Estimated by a model fitted to DFT

With ML-HSE, we obtain for a Ge-for-Si substitution neighboring a Te-for-Si substitution in 4H-SiC (remark: shallow levels aren't counted) a (2+/+) thermodynamic transition level above the valence band edge of 2.3 eV.
With surrogate HSE, we obtain for a Cu-for-Hf substitution neighboring an O vacancy in monoclinic HfO2 (remark: shallow levels aren't counted) a (-/3-) thermodynamic transition level above the valence band edge of 4.63 eV.